Surrogate-model predictions

CuAu-I ordered InGaAs2 in P-4m2, Cu on In's site next to a vacancy of Ga, an ordered alloy by ML-estimated HSE06 (remark: shallow levels aren't counted) → trap level Et − Ev (2−/1−) 0.42 eV
monoclinic gallium oxide, (Mg_{Ga} + Mo_{Ga}) complex by ML-predicted HSE06 (remark: shallow levels aren't counted) → trap level Et − Ev (1−/0) 3.6 eV